Machine-learning estimates for known or invented materials (not simulated directly)

| compound | symmetry | functional | width of the widest forbidden frequency range between phonon bands [cm^-1] |
|---|---|---|---|
| LiNbO3-type ULiO3 | - | ML-DFT-r2SCAN | 120 |
| Mo4Ga2O9 | P-3 | ML-r2SCAN+U | 21 |
| gallium selenate (Ga2(SeO4)3) | R-3 | ML-DFT-r2SCAN | 309 |
| Cs2CoGeO4 | Cmc21 | ML-r2SCAN+U | 181 |